{"compound": "hexagonal Hf₂Cu₁₂P₇", "space_group": "P-6", "system": "(Hf_Cu + Cu_Hf) defect complex, charge: 0", "method": "ML-DFT-r2SCAN", "antisite pair formation energy (nearby sites) [eV]": 1.88}
{"compound": "AlAs0.9375P0.0625/GaAs0.5P0.5 on GaP(001)", "method": "ML-HSE06 + spin-orbit coupling", "remark": "this method failed a lab check", "ΔE_c (second layer relative to the first layer) [eV]": 0.53}
{"compound": "tetragonal La₂Zn₂Ag", "space_group": "P4/mbm", "method": "ML-DFT-r2SCAN", "shear modulus μ [GPa]": 16.5}
{"compound": "amorphous S-As-Ag (35 at.% As and 23 at.% Ag, balance S)", "method": "ML-r2SCAN+rVV10", "remark": "a learned potential made the glass", "formation energy per atom [eV per atom]": -0.03}